Surrogate-model predictions

Crystal  Theory  Remark  Work of separation [J m-2]
tetragonal Rb$_2$CaH$_4$(001)/B1 LiF(100) interface  ML-estimated r²SCAN+rVV10  -  0.14
P-3m1 SiTe2(0001) on Pm-3m TlCl(110)  ML-estimated r²SCAN+rVV10  this method failed a lab check: work of separation  0.3